Machine-learning estimates, not calculations

compound & symmetry & case & theory & remark & result \\
\hline
ZrSiO4 & I41/amd & Se on O's site next to a vacancy of Zr & ML-estimated HSE & shallow levels aren't counted & transition level ε(+1/0) measured from the VBM 1.71 eV \\
orthorhombic HfO2 & Pca21 & Mn-N pair (Mn(i)–N(i)) & ML-estimated HSE & shallow levels aren't counted & transition level ε(-2/-3) measured from the VBM 5.71 eV \\
hexagonal La2O3 & P-3m1 & P on La's site next to Ti on La's site & estimated HSE & shallow levels aren't counted & transition level ε(-2/-3) measured from the VBM 4.47 eV \\
diamond (C) & - & Ge-In pair (GeC–InC) & estimated HSE & shallow levels aren't counted & transition level ε(0/-1) measured from the VBM 3.11 eV \\
GaN & - & C-Ga pair (C(Ga)–Ga(i)) & ML-estimated HSE & shallow levels aren't counted & transition level ε(+1/0) measured from the VBM 2.88 eV \\
rutile GeO2 & P42/mnm & W-Li pair (W(Ge)–Li(i)) & ML-predicted HSE & shallow levels aren't counted & transition level ε(+1/0) measured from the VBM 3.71 eV \\
β-Ga2O3 & - & S-W pair (SO–WGa) & surrogate HSE & shallow levels aren't counted & transition level ε(+7/+5) measured from the VBM 0.55 eV \\
3C-SiC & F-43m & B on C's site next to interstitial O & ML-predicted HSE & shallow levels aren't counted & transition level ε(+2/+1) measured from the VBM 0.2 eV \\
cubic Sc2O3 & Ia-3 & Cl-F pair (ClO–FO) & estimated HSE & shallow levels aren't counted & transition level ε(+2/+1) measured from the VBM 4.91 eV \\
ZnSe & - & Nb-Ni pair (Nb(Zn)–Ni(i)) & estimated HSE & shallow levels aren't counted & transition level ε(+3/+2) measured from the VBM 0.01 eV \\
wurtzite AlN & P63mc & Be on Al's site next to Sc on Al's site & ML-estimated HSE & shallow levels aren't counted & transition level ε(0/-1) measured from the VBM 1.04 eV \\
fluorite CaF2 & - & S-vacancy pair (SF–VCa) & ML-HSE & shallow levels aren't counted & transition level ε(+2/+1) measured from the VBM 2.15 eV \\
bixbyite In2O3 & Ia-3 & Mg on In's site next to interstitial N & ML-predicted HSE & shallow levels aren't counted & transition level ε(+2/+1) measured from the VBM 0.9 eV \\
MgO & Fm-3m & B on Mg's site next to Fe on Mg's site & ML-estimated HSE & shallow levels aren't counted & transition level ε(-1/-2) measured from the VBM 6.46 eV \\
zinc-blende AlAs & F-43m & Sb on Al's site next to interstitial H & estimated HSE & shallow levels aren't counted & transition level ε(+1/0) measured from the VBM 1.58 eV \\
α-Al2O3 & R-3c & Cr-Cu pair (Cr(i)–Cu(i)) & surrogate HSE & shallow levels aren't counted & transition level ε(-1/-2) measured from the VBM 7.98 eV \\